This document contains no calculations or measurements, only machine-learned estimates of what each named method would give. Some random noise has been added.

The bulk-to-interface segregation energy obtained with ML-estimated r2SCAN for Mo at an interstitial site at the buried interface of Cu-covered SiGe(110) (remark: an idealized interface) is about -1.6 eV.
Result for an extra Mn atom between lattice sites at the interface between Au2Ga and Si(110) (remark: an idealized interface), ML-estimated r2SCAN level, minimum segregation energy (interface minus semiconductor interior, at the most favourable site): -0.7 eV.
The interfacial dopant segregation energy that ML-estimated r2SCAN assigns to the S_i defect at the junction of Nb3Ga and Si(111) (remark: an idealized interface) is -2.24 eV.
For the bulk-to-interface transfer energy (dopant energy at the best interface site minus that in the semiconductor) of an extra Ta atom between lattice sites at the interface of Si(110) with an overlayer of HfN (remark: an idealized interface), ML-estimated r2SCAN yields about -1.9 eV.
The ML-estimated r2SCAN data give the segregation energy (final minus initial energy as the dopant leaves the semiconductor interior for the best interface site) for N on a host lattice site at the interface of Ni3Si on Ge(001) (remark: an idealized interface) as about -1.80 eV.
Applied to B on the Si sublattice at the junction of Sc2Pt and Si(001) (remark: an idealized interface), ML-estimated r2SCAN gives the segregation energy as about -1.6 eV.
We report the ML-estimated r2SCAN interfacial segregation energy (energy at the preferred interface site, taking the semiconductor interior as zero) for interstitial F where HfGe meets SiGe(001) (remark: an idealized interface) as -1.4 eV.
If ML-estimated r2SCAN is used for an extra O atom between lattice sites at the Ge(110) face beneath a layer of MoSi2 (MoSi2 type) (remark: an idealized interface), the resulting segregation energy (minimum dopant energy over interface sites minus its energy within the semiconductor) is about -1.19 eV.
Q: What is the ML-estimated r2SCAN dopant segregation energy (positive if the dopant prefers the semiconductor interior to every interface site) for an interstitial vanadium atom placed at the amorphous Si0.6Ca0.4O1.16N0.29-on-SiGe(001) interface (remark: an idealized interface; a learned potential made the glass)? A: -1.82 eV.
For reference, the ML-estimated r2SCAN segregation energy (energy change on moving the dopant from inside the semiconductor to its most stable interface site) for a single Mg atom replacing Si sitting between the CoSi film and the SiGe(110) surface (remark: an idealized interface) is -2.1 eV.
Using ML-estimated r2SCAN, we find that the segregation energy per dopant atom for an extra Mn atom between lattice sites sitting between the HfMo2 film and the Si(001) surface (remark: an idealized interface) is about -2.3 eV.
System: an extra B atom between lattice sites at the Ge(110) face beneath a layer of In (remark: an idealized interface); functional: ML-estimated r2SCAN; bulk-to-interface transfer energy (dopant energy at the best interface site minus that in the semiconductor): -2.2 eV.
The interfacial dopant segregation energy that ML-estimated r2SCAN assigns to the TiCu2Al (relaxed from COD 1541231)/Si(111) heterointerface hosting a substitutional Sn atom (remark: an idealized interface) is -0.2 eV.
Applied to an interface between alpha-FeSi2 and Si(001) containing the Ti interstitial (remark: an idealized interface), ML-estimated r2SCAN gives the segregation energy per atom (most stable interface position minus a position inside the semiconductor) as -1.46 eV.
